# Output of a DFT surrogate for possibly hypothetical materials (not first-principles results)

Q: What does ML-r2SCAN with hybrid band edges give for the interface between amorphous Al0.9Tm0.1O1.5 and Ge (remark: a learned potential made the glass; this method failed a lab check; 4f levels left out)?
A: The electron injection barrier is 2.83 eV.

Q: What does ML-r2SCAN with hybrid band edges give for the interface between amorphous Ca2La2O5 and GaN (remark: a learned potential made the glass; this method failed a lab check)?
A: The electron injection barrier is 1.42 eV.

Q: What does ML-r2SCAN with hybrid band edges give for amorphous Ta0.7Eu0.3O2.2 on GaSb (remark: a learned potential made the glass; this method failed a lab check)?
A: The electron injection barrier is 1.63 eV.

Q: What does ML-r2SCAN with hybrid band edges give for amorphous Sn0.6Ho0.4O1.8 on 4H-SiC (remark: a learned potential made the glass; this method failed a lab check; 4f levels left out)?
A: The electron injection barrier is -1.33 eV.

Task: estimate the ML-r2SCAN with hybrid band edges result for the interface between amorphous B0.6Mg0.4Al1.3 and 4H-SiC (remark: a learned potential made the glass; this method failed a lab check).
Answer: electron injection barrier 0.03 eV

Q: What does ML-r2SCAN with hybrid band edges give for the interface between amorphous Ga0.7Be0.3O1.35 and 4H-SiC (remark: a learned potential made the glass; this method failed a lab check)?
A: The electron injection barrier is -0.50 eV.

Task: estimate the ML-r2SCAN with hybrid band edges result for the interface between amorphous P0.7Si0.3O2.35 and Ge (remark: a learned potential made the glass; this method failed a lab check).
Answer: electron injection barrier 4.55 eV

Q: What does ML-r2SCAN with hybrid band edges give for the interface between amorphous Sn0.7Nd0.3O1.85 and GaN (remark: a learned potential made the glass; this method failed a lab check; 4f levels left out)?
A: The electron injection barrier is -0.57 eV.

Task: estimate the ML-r2SCAN with hybrid band edges result for amorphous Ta0.7Dy0.3O2.2 on monolayer MoSe2 (remark: a learned potential made the glass; this method failed a lab check; 4f levels left out).
Answer: electron injection barrier 1.25 eV

Q: What does ML-r2SCAN with hybrid band edges give for the interface between amorphous Hf0.6Ti0.4O1.45N0.36 and 4H-SiC (remark: a learned potential made the glass; this method failed a lab check)?
A: The electron injection barrier is -0.33 eV.

Task: estimate the ML-r2SCAN with hybrid band edges result for the interface between amorphous Al0.7Y0.3O1.5 and GaAs (remark: a learned potential made the glass; this method failed a lab check).
Answer: electron injection barrier 2.14 eV

Task: estimate the ML-r2SCAN with hybrid band edges result for amorphous P0.7Si0.3O2.35 on 4H-SiC (remark: a learned potential made the glass; this method failed a lab check).
Answer: electron injection barrier 4.49 eV

Task: estimate the ML-r2SCAN with hybrid band edges result for amorphous Hf2P2O9 on GaAs (remark: a learned potential made the glass; this method failed a lab check).
Answer: electron injection barrier 3.16 eV

Task: estimate the ML-r2SCAN with hybrid band edges result for the interface between amorphous Hf0.9Ca0.1O1.9 and GaN (remark: a learned potential made the glass; this method failed a lab check).
Answer: electron injection barrier 1.93 eV

Q: What does ML-r2SCAN with hybrid band edges give for the interface between amorphous Zr0.9Ta0.1O2.05 and Ge (remark: a learned potential made the glass; this method failed a lab check)?
A: The electron injection barrier is 2.06 eV.

Task: estimate the ML-r2SCAN with hybrid band edges result for the interface between amorphous ZrxSn1−xO2 (x = 0.7) and GaN (remark: a learned potential made the glass; this method failed a lab check).
Answer: electron injection barrier 0.49 eV